These calculated values have been blurred a little, so none is exact

When N on O's site next to Ti on Hf's site in HfO2 in Pca21 is calculated with approximate hybrid DFT (HSE06), the binding energy (positive if they attract) (N_O(+1) + Ti_Hf(0) → N_O–Ti_Hf(+1)) is 0.56 eV.